ML-r2SCAN+rVV10 predicts that EuRbBr3 (space group Pnma, No. 62) (remark: without LO-TO splitting) has a highest phonon wavenumber at q = 0 (without LO–TO splitting) of 159 1/cm.
ML-r²SCAN predicts that Mo4Ti (space group R-3m, No. 166) (remark: without LO-TO splitting) has a highest phonon wavenumber at q = 0 (without LO–TO splitting) of 308 1/cm.
ML-r²SCAN predicts that InFePt2 (space group P4/mmm, No. 123) (remark: without LO-TO splitting) has a highest phonon wavenumber at q = 0 (without LO–TO splitting) of 210 1/cm.
ML-r²SCAN gives Nb2ZrZnO8 (space group P2, No. 3) (remark: without LO-TO splitting) a highest phonon wavenumber at q = 0 (without LO–TO splitting) of 836 1/cm.
ML-r²SCAN gives MgHfS2Bi2 (space group I-42d) (remark: without LO-TO splitting) a highest phonon wavenumber at q = 0 (without LO–TO splitting) of 339 1/cm.
ML-r2SCAN+rVV10 predicts that SrBr2 (strontium dibromide) (space group P-62m, No. 189) (remark: without LO-TO splitting) has a highest phonon wavenumber at q = 0 (without LO–TO splitting) of 161 1/cm.
ML-r2SCAN+rVV10 gives MgCdTe2 (space group Cm) (remark: without LO-TO splitting) a highest phonon wavenumber at q = 0 (without LO–TO splitting) of 259 1/cm.
ML-r²SCAN predicts that Mn2VTa (space group Fm-3m, No. 225) (remark: without LO-TO splitting) has a highest phonon wavenumber at q = 0 (without LO–TO splitting) of 297 1/cm.
ML-r2SCANh gives MoGa6O12 (space group P312, No. 149) (remark: without LO-TO splitting) a highest phonon wavenumber at q = 0 (without LO–TO splitting) of 862 1/cm.
ML-r²SCAN predicts that MgSn2 (space group I41/amd) (remark: without LO-TO splitting) has a highest phonon wavenumber at q = 0 (without LO–TO splitting) of 207 1/cm.
ML-r2SCAN+rVV10 gives Al3GaSb4 (space group Cc, No. 9) (remark: without LO-TO splitting) a highest phonon wavenumber at q = 0 (without LO–TO splitting) of 335 1/cm.
ML-r²SCAN gives Zn3(PO4)2 (trizinc diphosphate) (space group C2/c, No. 15) (remark: without LO-TO splitting) a highest phonon wavenumber at q = 0 (without LO–TO splitting) of 1141 1/cm.
ML-PBE0 gives Hf2Sc2O7 (space group C2/m, No. 12) (remark: without LO-TO splitting) a highest phonon wavenumber at q = 0 (without LO–TO splitting) of 881 1/cm.
ML-r²SCAN predicts that Rb3Tl3SnO8 (space group R-3m) (remark: without LO-TO splitting) has a highest phonon wavenumber at q = 0 (without LO–TO splitting) of 505 1/cm.
ML-r2SCAN+rVV10 gives Bi2NiSiS6 (space group P1) (remark: without LO-TO splitting) a highest phonon wavenumber at q = 0 (without LO–TO splitting) of 540 1/cm.
ML-r²SCAN gives NaHf2Ni4Ag3S10 (space group C2/c) (remark: without LO-TO splitting) a highest phonon wavenumber at q = 0 (without LO–TO splitting) of 362 1/cm.
ML-r²SCAN gives Rb3KTl2F6 (space group C2/m) (remark: without LO-TO splitting) a highest phonon wavenumber at q = 0 (without LO–TO splitting) of 279 1/cm.
ML-r²SCAN gives AuMg2SbN4 (space group Cc, No. 9) (remark: without LO-TO splitting) a highest phonon wavenumber at q = 0 (without LO–TO splitting) of 777 1/cm.
ML-r2SCAN+U predicts that WMnO5 (space group I-4, No. 82) (remark: without LO-TO splitting) has a highest phonon wavenumber at q = 0 (without LO–TO splitting) of 940 1/cm.
ML-r²SCAN predicts that CuMg3Cl6 (space group P21/c, No. 14) (remark: without LO-TO splitting) has a highest phonon wavenumber at q = 0 (without LO–TO splitting) of 333 1/cm.
ML-r2SCAN+U gives V2Y4SbNO12 (space group P1, No. 1) (remark: without LO-TO splitting) a highest phonon wavenumber at q = 0 (without LO–TO splitting) of 909 1/cm.
ML-r2SCAN+rVV10 predicts that YBiCo2Se5 (space group Cmcm) (remark: without LO-TO splitting) has a highest phonon wavenumber at q = 0 (without LO–TO splitting) of 249 1/cm.
ML-r²SCAN predicts that Cu3Fe3ZnF12 (space group P-3m1, No. 164) (remark: without LO-TO splitting) has a highest phonon wavenumber at q = 0 (without LO–TO splitting) of 496 1/cm.
ML-r2SCANh predicts that phase II caesium nitrate (remark: without LO-TO splitting) has a highest phonon wavenumber at q = 0 (without LO–TO splitting) of 1430 1/cm.
ML-HSEsol predicts that RaGeHf2S6 (space group Pmn21) (remark: without LO-TO splitting) has a highest phonon wavenumber at q = 0 (without LO–TO splitting) of 399 1/cm.
ML-r²SCAN predicts that Ni3CuFe8O16 (space group I4/mmm, No. 139) (remark: without LO-TO splitting) has a highest phonon wavenumber at q = 0 (without LO–TO splitting) of 675 1/cm.
ML-r²SCAN gives Fe4Si7 (space group P-4c2, No. 116) (remark: without LO-TO splitting) a highest phonon wavenumber at q = 0 (without LO–TO splitting) of 518 1/cm.
ML-r2SCAN+U gives NiSnO3H (space group Cmc21, No. 36) (remark: without LO-TO splitting) a highest phonon wavenumber at q = 0 (without LO–TO splitting) of 3579 1/cm.
ML-r2SCAN+rVV10 gives BiSn2LiAs (space group P3m1, No. 156) (remark: without LO-TO splitting) a highest phonon wavenumber at q = 0 (without LO–TO splitting) of 304 1/cm.
ML-r2SCAN+U gives BaZr2P2O8 (space group P-3, No. 147) (remark: without LO-TO splitting) a highest phonon wavenumber at q = 0 (without LO–TO splitting) of 1109 1/cm.
ML-r2SCAN+rVV10 predicts that MgHgTe2 (space group Pmn21) (remark: without LO-TO splitting) has a highest phonon wavenumber at q = 0 (without LO–TO splitting) of 264 1/cm.
ML-r²SCAN predicts that Li4Ga3Ge3O12Cl (space group P-43n) (remark: without LO-TO splitting) has a highest phonon wavenumber at q = 0 (without LO–TO splitting) of 855 1/cm.